{"compound": "Mg₆PdIn₅", "space_group": "Cmmm, orthorhombic", "method": "ML-r2SCAN", "rms Fermi velocity [×10⁵ m/s]": 11.1}
{"compound": "Ba₄Cr₉Co₅Pd₆Rh₂", "space_group": "P-3m1, trigonal", "method": "ML-r2SCAN", "rms Fermi velocity [×10⁵ m/s]": 2.30}
{"compound": "Ga₆Mg", "space_group": "P4/mmm, tetragonal", "method": "ML-r2SCAN", "rms Fermi velocity [×10⁵ m/s]": 11.6}
{"compound": "HfNi3Pt4", "space_group": "I4/mmm", "method": "ML-r2SCAN", "rms Fermi velocity [×10⁵ m/s]": 2.65}